Surrogate-model predictions

According to surrogate HSE06, the nearest-neighbour configuration of interstitial O and the Be-on-Al substitution in α-Al2O3 (R-3c) has a fixed-charge binding energy (q = 0) of 1.55 eV.

At the estimated HSE06 level, B on the In sublattice with a single Zr atom replacing In as its nearest neighbour in bixbyite In2O3 (Ia-3) shows a binding energy for E_F pinned at mid-gap of 0.19 eV.

At the ML-estimated HSE06 level, the Mo_Si substitutional defect paired with Sc occupying one Si site at nearest-neighbour distance in 3C-SiC shows a binding energy (positive if they attract) (Mo_Si(+1) + Sc_Si(-1) → Mo_Si–Sc_Si(0)) of 0.68 eV.

At the ML-predicted HSE06 level, an extra Be atom between lattice sites and Ba at a site normally held by Hf side by side in HfZrO4 (Pc) (an ordered alloy) shows a binding energy (positive if they attract) (Ba_Hf(-2) + Be_i(-2) → Ba_Hf–Be_i(-4)) of 0.14 eV.

According to ML-HSE06, substitutional K on the Hf sublattice next to a N interstitial in monoclinic HfO2 has a binding energy of the pair in charge state +2 of 1.77 eV.

According to ML-HSE06, the Fe_Zr-Mg_Zr pair in m-ZrO2 has an energy lowering upon pairing, Fe_Zr(-1) + Mg_Zr(-2) → Fe_Zr–Mg_Zr(-3) of -0.24 eV.

At the estimated HSE06 level, the Ca_Mo-Re_Mo pair in bulk 2H-MoS2 shows a complex binding energy with E_F at mid-gap of 0.98 eV.

According to surrogate HSE06, the K_i-K_i complex in 2H-WSe2 has a neutral binding energy of -0.32 eV.

At the estimated HSE06 level, Mn on the Ga site paired with a K interstitial in alpha-GaN shows a binding energy of the neutral pair of 2.31 eV.

According to estimated HSE06, the Al_Ti-Cu_i pair in anatase TiO2 (I41/amd) has a binding energy (positive if they attract) (Al_Ti(-1) + Cu_i(+1) → Al_Ti–Cu_i(0)) of 0.35 eV.

At the ML-predicted HSE06 level, a nearest-neighbor pair of Ti in place of one Ca atom and a Na_Ca substitution in CaF2 (Fm-3m) shows a binding energy (attraction positive) for Na_Ca(0) + Ti_Ca(+2) → Na_Ca–Ti_Ca(+2) of 0.4 eV.

At the estimated HSE06 level, Be on Ga's site next to interstitial F in β-Ga2O3 shows an equilibrium binding energy at mid-gap of -0.08 eV.

According to ML-estimated HSE06, the first-neighbour pair formed by Zn on the Sc sublattice and the Na-on-Sc substitution in cubic Sc2O3 (Ia-3) has a binding energy of the -3 complex of -0.33 eV.

At the ML-estimated HSE06 level, one Na atom in place of a host Zn atom and the F-on-Se substitution on neighbouring sites in zinc-blende ZnSe shows an equilibrium binding energy at the conduction band's bottom of 1 eV.

At the ML-predicted HSE06 level, a complex of Al at a Si site and substitutional Be on the Si sublattice in β-Si3N4 shows a binding energy (positive if they attract) (Al_Si(-1) + Be_Si(-2) → Al_Si–Be_Si(-3)) of -1.29 eV.

According to estimated HSE06, the Cr_i-Mn_i pair in rutile GeO2 has a binding energy of the +6 complex of -2.07 eV.

According to surrogate HSE06, Nb substituting for Si directly beside substitutional As on the Si site in α-quartz SiO2 has a E_B (neutral) of 2.48 eV.

According to estimated HSE06, a nearest-neighbor pair of tungsten replacing a zinc atom and nitrogen in place of one oxygen atom in InGaZnO4 (P2/m) (an ordered alloy) has a fixed-charge binding energy (q = +2) of 1.72 eV.

At the estimated HSE06 level, Al on La's site next to interstitial Fe in hexagonal La2O3 (P-3m1) shows a binding energy with the Fermi level at the conduction band's bottom of 0.51 eV.

At the ML-estimated HSE06 level, As on N's site next to interstitial Mn in Si2N2O (Cmc21) shows a neutral binding energy of 0.64 eV.

According to surrogate HSE06, Se on the Si site next to interstitial F in Si-I has an energy released by the reaction Se_Si(0) + F_i(+1) → Se_Si–F_i(+1) of 1.49 eV.

At the surrogate HSE06 level, Ca on Al's site next to La on Al's site in zinc-blende AlAs shows an energy released by the reaction Ca_Al(0) + La_Al(0) → Ca_Al–La_Al(0) of 0.06 eV.

According to ML-predicted HSE06, interstitial Cr next to interstitial Cr in wurtzite ZnO (P63mc) has a pair binding energy at total charge +4 of -1.11 eV.

At the ML-estimated HSE06 level, a single Sn atom replacing C next to one Ba atom in place of a host C atom in diamond (C) shows a binding energy of the pair in charge state -1 of 2.23 eV.